Mg8Cd3SnS12 [P1], F on S's site, in the growth that favours it most
functional: ML-r2SCAN with HSE06 band edges
remark: further charges may be stable
defect formation energy at mid-gap: 1.33 eV

amorphous La55Si37Al8 oxynitride with 31% N
functional: ML-r²SCAN
remark: a learned potential made the glass
energy of formation: -2.77 eV/atom

non-crystalline Si–As–Se (20 at.% Si, 20 at.% As and 60 at.% Se)
functional: ML-r2SCAN+D3
remark: a learned potential made the glass
energy of formation: -0.24 eV/atom

amorphous Zn37In25Al22Sn16 oxide
functional: ML-r2SCAN+rVV10
remark: a learned potential made the glass
Young modulus: 112 GPa

Fm-3m CaO(100) on I41/amd ZrSiO4(100)
functional: ML-r2SCAN+rVV10 with HSE06 band edges
ΔEv (CaO relative to ZrSiO4): 1.73 eV

Al2SeF4 [C2/m, no. 12]
functional: ML-r2SCAN+rVV10
effective hole mass: 0.99 m_e

hafnium titanium selenide Hf2TiSe6 [C2/m, no. 12], Al_Ti, in the growth regime where the defect forms most readily
functional: ML-r2SCAN+rVV10 with HSE06 band edges
remark: further charges may be stable
defect formation energy at mid-gap: 0.42 eV

non-crystalline Sb0.08P0.09Te0.59S0.24
functional: ML-r2SCAN+rVV10
remark: a learned potential made the glass
gravimetric density: 4.88 g cm⁻³